Approximate values: calculated results with some random noise added.

For a system consisting of the junction between CdSe<sub>0.0625</sub>Te<sub>0.9375</sub> and Hg<sub>0.5</sub>Mg<sub>0.5</sub>Se<sub>0.125</sub>Te<sub>0.875</sub>, coherently strained to (001)-oriented CdTe, the approximate HSE06 + spin-orbit coupling valence band lineup (CdSe<sub>0.0625</sub>Te<sub>0.9375</sub> measured from Hg<sub>0.5</sub>Mg<sub>0.5</sub>Se<sub>0.125</sub>Te<sub>0.875</sub>) is about 0.08 eV.
Turning to an arsenic-on-silicon substitution adjacent to a phosphorus-on-silicon substitution in α-quartz SiO<sub>2</sub> (remark: the host may rearrange around As_Si–P_Si(0)), the approximate HSE metastable (0/-) acceptor level below the conduction band amounts to about 0.6 eV.
Within the approximate HSE approximation, the barrier to migration in the [0 0 1] direction for C migration by the interstitial mechanism in ZrSiO4 (I41/amd, zircon-type, charge +4) takes the value 2.35 eV.
Here the φ<sub>Bp</sub> for the TiCu/O-terminated diamond(111) interface (remark: this method failed its lab check) is given by approximate r2SCAN with HSE06 band edges as about 2.2 eV.
The approximate HSE06 + spin-orbit coupling number for the valence band lineup (In<sub>0.375</sub>Al<sub>0.625</sub>P measured from MgS<sub>0.6875</sub>Se<sub>0.3125</sub>) of the junction between In<sub>0.375</sub>Al<sub>0.625</sub>P and MgS<sub>0.6875</sub>Se<sub>0.3125</sub>, coherently strained to (110)-oriented Ge is about 1.4 eV.
Approximate r²SCAN puts the E<sub>m</sub> in the (0 0 1) plane for beryllium diffusing interstitially in bulk 2H-WS<sub>2</sub> (q=+2) at 0.8 eV.
Our approximate r2SCAN+rVV10 estimate of the ideal work of separation for a Ce(111) coating on Pb-terminated tetragonal perovskite-structured PbTiO<sub>3</sub>(100) (remark: this method failed its lab check) is 1.86 J/m².
[approximate r²SCAN] The segregation energy at the most favorable site for copper containing dissolved osmium at 550 kelvin is about -0.31 eV.
What does approximate r²SCAN give for the minimum computed energy of the pair at 5.55 Å relative to the pair at its shortest separation (total charge 0) of a gallium-on-silicon substitution adjacent to an antimony-on-silicon substitution in zinc-blende Si<sub>0.5</sub>Ge<sub>0.5</sub> (ordered alloy structure)? -0.06 eV.
At the approximate HSE06 + spin-orbit coupling level, the valence band lineup (AlP measured from GaP) for the junction between AlP and GaP, coherently strained to (001)-oriented GaAs<sub>0.1875</sub>P<sub>0.8125</sub> is -0.50 eV.
Applied to the junction between AlAs and In<sub>0.125</sub>Ga<sub>0.875</sub>As, coherently strained to (001)-oriented AlAs, approximate HSE06 + spin-orbit coupling gives the valence band lineup (AlAs measured from In<sub>0.125</sub>Ga<sub>0.875</sub>As) as about -0.5 eV.
When Sn substituting for Ge or Si at the Si<sub>0.5</sub>Ge<sub>0.5</sub>/Si(111) heterointerface (1.95×10¹⁴ cm⁻²) (remark: the alloy is an ordered stand-in) is treated with approximate r²SCAN, the substitutional impurity energy in the first atomic plane of silicon, referenced to the principal interfacial site is -0.02 eV.
In approximate r²SCAN, the E<sub>b</sub> ((V<sub>Ge</sub>-Li<sub>i</sub>)[2-] formed from V<sub>Ge</sub>[3-] + Li<sub>i</sub>[+], > 0 is attractive) associated with a single vacancy adjacent to a lithium interstitial defect in Ge (remark: the atom fills the vacancy) is 1.78 eV.
For a system consisting of Sb in place of Ge or Si at the interface of Si0.5Ge0.5 on Ge(001) (1.55×10¹⁴ per cm²) (remark: the alloy is an ordered stand-in), the approximate r²SCAN segregation energy relative to bulk germanium is about -0.18 eV.
Entry for a calcium-on-gallium substitution adjacent to a tin-on-gallium substitution in GaN: approximate HSE E<sub>b</sub> (neutral pair from neutral constituents, > 0 is attractive) = about 3.21 eV.
Approximate HSE | B on C's site next to N on C's site in 4H-SiC (P63mc) | E<sub>b</sub> (neutral pair from neutral constituents, > 0 is attractive) | 3.3 eV
Density functional theory with approximate r2SCAN+rVV10 with HSE06 band edges puts the conduction band lineup (ZnS measured from GdScO<sub>3</sub>) for F-43m ZnS(110) on Pnma GdScO3(100) (remark: 4f levels left out) at -1.74 eV.
